GaAs0.6875Sb0.3125/InP on In0.25Al0.75As(001) was studied in ML-HSE06 + SOC (remark: this method failed a lab check), where its hole barrier from the first layer into the second equals 0.70 eV. Al$_x$Ga$_{1-x}$N (x = 0.5)/In$_x$Ga$_{1-x}$N (x = 0.125), coherently strained to (0001)-oriented GaN was studied in ML-HSE06 + SOC (remark: this method failed a lab check), where its hole barrier from the first layer into the second equals -0.49 eV. In$_{0.875}$Al$_{0.125}$P$_{0.3125}$Sb$_{0.6875}$/In$_{0.5625}$Al$_{0.4375}$As$_{0.3125}$Sb$_{0.6875}$, coherently strained to (001)-oriented In$_{0.4375}$Al$_{0.5625}$Sb was studied in ML-HSE06 + SOC (remark: this method failed a lab check), where its hole barrier from the first layer into the second equals 0.05 eV. GaN/In$_x$Al$_{1-x}$N (x = 0.0625), coherently strained to (10$\bar{1}$0)-oriented Al$_{0.75}$Ga$_{0.25}$N was studied in ML-HSE06 + SOC (remark: this method failed a lab check), where its hole barrier from the first layer into the second equals 0.77 eV. GaAs0.1875Sb0.8125/In0.1875Al0.75Ga0.0625As0.1875Sb0.8125 on InAs0.375P0.625(001) was studied in ML-HSE06 + SOC (remark: this method failed a lab check), where its hole barrier from the first layer into the second equals 0.26 eV. Within ML-HSE06 + SOC, In$_{0.5625}$Al$_{0.3125}$Ga$_{0.125}$As/Zn$_x$Mg$_{1-x}$Se (x = 0.25), coherently strained to (001)-oriented InP (remark: this method failed a lab check) is found to have a hole barrier from the first layer into the second of 1.44 eV. Within ML-HSE06 + SOC, GaSb/Al$_{0.375}$Ga$_{0.625}$As$_{0.6875}$Sb$_{0.3125}$, coherently strained to (001)-oriented GaSb (remark: this method failed a lab check) is found to have a hole barrier from the first layer into the second of 0.28 eV. Within ML-HSE06 + SOC, In$_{0.375}$Al$_{0.4375}$Ga$_{0.1875}$As/In$_x$Al$_{1-x}$As (x = 0.375), coherently strained to (001)-oriented GaAs (remark: this method failed a lab check) is found to have a hole barrier from the first layer into the second of 0.09 eV. Within ML-HSE06 + SOC, Cd$_x$Mg$_{1-x}$S (x = 0.6875)/In$_x$Al$_{1-x}$P (x = 0.375), coherently strained to (001)-oriented InSb (remark: this method failed a lab check) is found to have a hole barrier from the first layer into the second of -0.96 eV. Within ML-HSE06 + SOC, AlAs$_{1-x}$Sb$_x$ (x = 0.75)/In$_x$Ga$_{1-x}$As (x = 0.75), coherently strained to (001)-oriented GaSb (remark: this method failed a lab check) is found to have a hole barrier from the first layer into the second of 0.01 eV. Within ML-HSE06 + SOC, Al0.6875Ga0.3125As0.75P0.25/In0.0625Al0.875Ga0.0625As on GaAs(001) (remark: this method failed a lab check) is found to have a hole barrier from the first layer into the second of -0.01 eV. Within ML-HSE06 + SOC, In$_x$Ga$_{1-x}$Sb (x = 0.4375)/In$_x$Al$_{1-x}$Sb (x = 0.5), coherently strained to (110)-oriented In$_{0.375}$Al$_{0.625}$Sb (remark: this method failed a lab check) is found to have a hole barrier from the first layer into the second of 0.21 eV. Within ML-HSE06 + SOC, In$_x$Al$_{1-x}$N (x = 0.125)/Al$_x$Ga$_{1-x}$N (x = 0.5), coherently strained to (0001)-oriented GaN (remark: this method failed a lab check) is found to have a hole barrier from the first layer into the second of -0.14 eV. Within ML-HSE06 + SOC, Zn$_x$Cd$_{1-x}$Se (x = 0.5625)/Zn$_x$Mg$_{1-x}$Se (x = 0.25), coherently strained to (001)-oriented ZnSe$_{0.25}$Te$_{0.75}$ (remark: this method failed a lab check) is found to have a hole barrier from the first layer into the second of 0.61 eV. Within ML-HSE06 + SOC, In$_{0.3125}$Al$_{0.5625}$Ga$_{0.125}$Sb/Al$_x$Ga$_{1-x}$Sb (x = 0.8125), coherently strained to (110)-oriented AlAs$_{0.1875}$Sb$_{0.8125}$ (remark: this method failed a lab check) is found to have a hole barrier from the first layer into the second of 0.24 eV. In$_{0.9375}$Ga$_{0.0625}$As$_{0.5625}$P$_{0.4375}$/In$_{0.25}$Al$_{0.75}$As$_{0.125}$Sb$_{0.875}$, coherently strained to (001)-oriented In$_{0.25}$Ga$_{0.75}$Sb was studied in ML-HSE06 + SOC (remark: this method failed a lab check), where its hole barrier from the first layer into the second equals -0.20 eV.